Task: estimate the ML-r2SCAN with hybrid band edges result for amorphous Pr₀.₉Hf₀.₁O₁.₅₅ on a 3C-SiC substrate (remark: a learned potential made the glass; this method failed a lab check; 4f levels left out).
Answer: conduction band discontinuity (barrier for electrons) 2.69 eV

Q: What does ML-r2SCAN with hybrid band edges give for amorphous GaYO₃ on a GaN substrate (remark: a learned potential made the glass; this method failed a lab check)?
A: The conduction band discontinuity (barrier for electrons) is 0.98 eV.

Task: estimate the ML-r2SCAN with hybrid band edges result for amorphous B₀.₅Ti₀.₅O₁.₅N₀.₁₇ on an InGaAs₂ substrate (remark: a learned potential made the glass; this method failed a lab check).
Answer: conduction band discontinuity (barrier for electrons) 1.87 eV

Task: estimate the ML-r2SCAN with hybrid band edges result for amorphous Sm₀.₉Y₀.₁O₀.₉₁N₀.₃₉ on a GaN substrate (remark: a learned potential made the glass; this method failed a lab check; 4f levels left out).
Answer: conduction band discontinuity (barrier for electrons) 0.60 eV

Task: estimate the ML-r2SCAN with hybrid band edges result for amorphous TmYO₃ on a GaN substrate (remark: a learned potential made the glass; this method failed a lab check; 4f levels left out).
Answer: conduction band discontinuity (barrier for electrons) 1.35 eV

Q: What does ML-r2SCAN with hybrid band edges give for amorphous Lu0.5Si0.5Se1.07N0.46 on 4H-SiC (remark: a learned potential made the glass; this method failed a lab check)?
A: The conduction band discontinuity (barrier for electrons) is 0.72 eV.

Q: What does ML-r2SCAN with hybrid band edges give for amorphous Hf₀.₉In₀.₁O₁.₉₅ on a SiGe substrate (remark: a learned potential made the glass; this method failed a lab check)?
A: The conduction band discontinuity (barrier for electrons) is 1.66 eV.

Q: What does ML-r2SCAN with hybrid band edges give for amorphous Dy0.8In0.2O1.5 on GaN (remark: a learned potential made the glass; this method failed a lab check; 4f levels left out)?
A: The conduction band discontinuity (barrier for electrons) is 0.32 eV.

Q: What does ML-r2SCAN with hybrid band edges give for amorphous NdHoO₃ on a GaAs substrate (remark: a learned potential made the glass; this method failed a lab check; 4f levels left out)?
A: The conduction band discontinuity (barrier for electrons) is 1.76 eV.

Task: estimate the ML-r2SCAN with hybrid band edges result for amorphous P0.7Al0.3O2.2 on Si (remark: a learned potential made the glass; this method failed a lab check).
Answer: conduction band discontinuity (barrier for electrons) 3.53 eV

Q: What does ML-r2SCAN with hybrid band edges give for amorphous Lu₀.₉Hf₀.₁O₁.₅₅ on a GaN substrate (remark: a learned potential made the glass; this method failed a lab check)?
A: The conduction band discontinuity (barrier for electrons) is 1.38 eV.

Q: What does ML-r2SCAN with hybrid band edges give for amorphous ScPO₄ on a SiGe substrate (remark: a learned potential made the glass; this method failed a lab check)?
A: The conduction band discontinuity (barrier for electrons) is 3.11 eV.

Q: What does ML-r2SCAN with hybrid band edges give for amorphous Ca₀.₆Zr₀.₄O₁.₄ on an InAs substrate (remark: a learned potential made the glass; this method failed a lab check)?
A: The conduction band discontinuity (barrier for electrons) is 3.27 eV.

Q: What does ML-r2SCAN with hybrid band edges give for amorphous LuO₁.₂₉N₀.₁₄ on a GaN substrate (remark: a learned potential made the glass; this method failed a lab check)?
A: The conduction band discontinuity (barrier for electrons) is 1.20 eV.

Task: estimate the ML-r2SCAN with hybrid band edges result for amorphous Sc₀.₈Pb₀.₂O₁.₆ on a 4H-SiC substrate (remark: a learned potential made the glass; this method failed a lab check).
Answer: conduction band discontinuity (barrier for electrons) 0.01 eV

Q: What does ML-r2SCAN with hybrid band edges give for amorphous CaTiO₃ on a GaN substrate (remark: a learned potential made the glass; this method failed a lab check)?
A: The conduction band discontinuity (barrier for electrons) is 1.36 eV.

Q: What does ML-r2SCAN with hybrid band edges give for amorphous B₀.₇Y₀.₃O₁.₅ on a GaN substrate (remark: a learned potential made the glass; this method failed a lab check)?
A: The conduction band discontinuity (barrier for electrons) is 3.38 eV.

Task: estimate the ML-r2SCAN with hybrid band edges result for amorphous SnₓTi₁₋ₓO₂ (x = 0.8) on a 4H-SiC substrate (remark: a learned potential made the glass; this method failed a lab check).
Answer: conduction band discontinuity (barrier for electrons) -1.48 eV

Task: estimate the ML-r2SCAN with hybrid band edges result for amorphous Sc₀.₉Ca₀.₁O₁.₄₅ on a single-layer MoSe₂ substrate (remark: a learned potential made the glass; this method failed a lab check).
Answer: conduction band discontinuity (barrier for electrons) 2.61 eV

Q: What does ML-r2SCAN with hybrid band edges give for amorphous ZrₓHf₁₋ₓO₂ (x = 0.9) on a single-layer MoS₂ substrate (remark: a learned potential made the glass; this method failed a lab check)?
A: The conduction band discontinuity (barrier for electrons) is 1.87 eV.

Task: estimate the ML-r2SCAN with hybrid band edges result for amorphous Si₀.₇Er₀.₃O₁.₅₉N₀.₁₈ on a single-layer MoS₂ substrate (remark: a learned potential made the glass; this method failed a lab check; 4f levels left out).
Answer: conduction band discontinuity (barrier for electrons) 2.74 eV

Q: What does ML-r2SCAN with hybrid band edges give for amorphous Al0.8Ho0.2O1.5 on 4H-SiC (remark: a learned potential made the glass; this method failed a lab check; 4f levels left out)?
A: The conduction band discontinuity (barrier for electrons) is 0.90 eV.

Q: What does ML-r2SCAN with hybrid band edges give for amorphous Hf₀.₉La₀.₁O₁.₉₅ on a single-layer MoTe₂ substrate (remark: a learned potential made the glass; this method failed a lab check)?
A: The conduction band discontinuity (barrier for electrons) is 1.98 eV.

Q: What does ML-r2SCAN with hybrid band edges give for amorphous Y0.6Ga0.4O1.5 on SiGe3 (remark: a learned potential made the glass; this method failed a lab check)?
A: The conduction band discontinuity (barrier for electrons) is 1.60 eV.